Surrogate-model predictions

ML-r²SCAN gives interstitial vanadium diffusion in 4H-SiC (P6₃mc) (q=+2) a migration barrier of 3.13 eV.
ML-estimated HSE06 gives mobile interstitial C, q = +2 in zircon, ZrSiO4 a migration enthalpy of 1.79 eV.
surrogate r²SCAN gives vanadium migration by the interstitial mechanism in Cu2O (Pn-3m) (cuprite, charge +3) a migration barrier of 0.8 eV.
surrogate r2SCAN predicts that Cu migration by the interstitial mechanism in C (Fd-3m) (diamond-cubic, charge +2) has a kinetic barrier to long-range diffusion of 0.73 eV.
ML-predicted HSE06 predicts that Cr migration by the interstitial mechanism in MgO (Fm-3m) (rock-salt, charge +2) has a migration barrier of 0.81 eV.
ML-r2SCAN gives interstitial C diffusion in GeO2 (P42/mnm) (rutile, charge 0) a migration barrier of 1.53 eV.
ML-estimated r2SCAN predicts that migration of interstitial tungsten in ZnS (F-43m) (zinc-blende, charge +2) has a long-range migration barrier of 1.21 eV.
estimated r2SCAN predicts that interstitial Br atoms with charge +3 in YOF (rhombohedral) has an energy barrier for diffusion (excluding formation) of 1.93 eV.
ML-estimated r2SCAN gives Hf_int carrying total charge +4 in BeO (P63mc) (wurtzite) an activation energy for migration of 2.69 eV.
ML-predicted r2SCAN predicts that the interstitial As atom, q = 0 in α-Al2O3 has a migration barrier of 1.55 eV.
ML-r2SCAN predicts that P(i) in charge state +3 in CdTe (zinc-blende) has a diffusion barrier of 1.02 eV.
estimated r2SCAN predicts that mobile interstitial Fe in the +3 charge state in HfO2 (Pca21) (polar orthorhombic) has a migration enthalpy of 3.01 eV.
ML-predicted r2SCAN predicts that Au atom at an interstitial site, q = +1 in zinc-blende InP has a migration barrier of 0.59 eV.
ML-estimated r2SCAN gives interstitially diffusing Ga carrying total charge +3 in ZnTe (F-43m) (zinc-blende) a long-range migration barrier of 0.97 eV.
ML-estimated r2SCAN predicts that Ni_int^+1 in GaSb (F-43m) (zinc-blende) has a migration barrier of 0.28 eV.
surrogate r2SCAN gives the Cd interstitial with charge +2 in Y2O3 (bixbyite) a migration barrier of 1.07 eV.
surrogate HSE06 gives the +2 state of the C interstitial in Ge (Fd-3m) (diamond-cubic) a migration enthalpy of 0.75 eV.
ML-HSE06 predicts that vanadium hopping between interstitial positions in ZnO (P6₃mc, no. 186) (wurtzite, 5+ charge state) has a migration barrier of 1.6 eV.
ML-predicted HSE06 gives Au(i)^0 in BN (F-43m) (zinc-blende) an activation energy for migration of 1.18 eV.
ML-estimated HSE06 gives Br substituting Si and migrating via a Si vacancy, q = -1 in silicon a migration energy of 1.72 eV.
ML-estimated r2SCAN predicts that substitutional Ag on the B sublattice diffusing with a B vacancy [0] in zinc-blende BAs has an activation energy for migration of 3.3 eV.
ML-r2SCAN gives migration of interstitial platinum in InGaAs2 (P-4m2) (ordered zinc-blende, charge +2) a diffusion barrier of 0.8 eV.
surrogate r2SCAN gives P on O moving with a neighbouring V_O in charge state -1 in rutile TiO2 a kinetic barrier to long-range diffusion of 2.52 eV.
ML-estimated r2SCAN gives Pd in interstitial configuration, q = +1 in ZrO2 (tetragonal) an activation energy for migration of 1.66 eV.
ML-predicted r2SCAN gives La in interstitial configuration, q = +3 in zinc-blende AlAs an activation energy for migration of 1.47 eV.
estimated r2SCAN predicts that the +1 state of Br_N bound to a nearest-neighbour N vacancy in AlN (P63mc) (wurtzite) has a hopping barrier for long-range diffusion of 5.01 eV.
estimated r2SCAN gives Ga_N bound to a nearest-neighbour N vacancy in the +1 charge state in β-Si3N4 a hopping barrier for long-range diffusion of 4.48 eV.
ML-predicted HSE06 predicts that Na hopping via vacancies in La2O3 (P-3m1) (hexagonal, on La's site, paired with a vacancy of La, charge -5) has a migration barrier of 1.56 eV.
surrogate r2SCAN gives migration of interstitial Cr in YF3 (Pnma) (orthorhombic, charge +3) a diffusion barrier of 1.91 eV.
ML-predicted r2SCAN predicts that the interstitial Ca atom with charge +2 in WSe2 (P63/mmc) (bulk 2H) has a migration barrier of 1.45 eV.
ML-estimated r2SCAN predicts that Pd interstitial carrying total charge +1 in LaAlO3 (rhombohedral) has a long-range migration barrier of 1.85 eV.
ML-HSE06 gives Re_int, q = +3 in InGaZnO4 (ordered crystalline) a rate-limiting migration barrier of 1.34 eV.